According to ML-hybrid DFT (HSE06), a carbon dopant on a sulfur site in Ag2Al2SeS3 (space group C2) (remark: further charges may be stable) has a transition level above valence band (0/-1) of 1.06 eV.
According to ML-hybrid DFT (HSE06), the arsenic vacancy in Sr7Mg2Sn2As2O10 (space group P-1) (remark: further charges may be stable) has a transition level above valence band (0/-1) of 1.82 eV.
According to ML-r²SCAN with HSE06 band edges, the nitrogen vacancy in SrGeN2 (space group Pna2_1) (remark: further charges may be stable) has a transition level above valence band (0/-1) of 2.53 eV.
According to ML-r²SCAN with HSE06 band edges, an iron dopant on a magnesium site in calcium magnesium silicide (CaMgSi) (space group Pnma) (remark: further charges may be stable) has a transition level above valence band (0/-1) of 0.19 eV.
According to ML-hybrid DFT (HSE06), a nitrogen dopant on an oxygen site in strontium tellurate (SrTeO4) (space group Pbcn) (remark: further charges may be stable) has a transition level above valence band (0/-1) of 2.28 eV.
According to ML-hybrid DFT (HSE06), a tin dopant on an arsenic site in silicon diarsenide (SiAs2) (space group Pbam) (remark: further charges may be stable) has a transition level above valence band (0/-1) of 0.52 eV.
At the ML-r²SCAN with HSE06 band edges level, a chromium dopant on a hafnium site in ferroelectric orthorhombic hafnium oxide (remark: further charges may be stable) shows a transition level above valence band (0/-1) of 1.88 eV.
According to ML-r²SCAN+rVV10 with HSE06 band edges, interstitial antimony in ordered Ga0.2In0.8Sb (space group Imm2) (remark: further charges may be stable) has a transition level above valence band (0/-1) of 0.45 eV.
At the ML-hybrid DFT (HSE06) level, a phosphorus dopant on a sulfur site in copper gallium sulfide (CuGaS2) (space group I-42d) (remark: further charges may be stable) shows a transition level above valence band (0/-1) of 0.71 eV.
At the ML-r²SCAN with HSE06 band edges level, Se vacancy in GeSSe (space group P21) (remark: further charges may be stable) shows a transition level above valence band (0/-1) of 2.01 eV.
According to ML-r²SCAN+rVV10 with HSE06 band edges, Se on P's site in CuSn2P2H4C4 (space group Cm) (remark: further charges may be stable) has a transition level above valence band (0/-1) of 1.52 eV.
According to ML-r²SCAN with HSE06 band edges, the indium vacancy in InCdBS3 (space group Cm) (remark: further charges may be stable) has a transition level above valence band (0/-1) of 0.31 eV.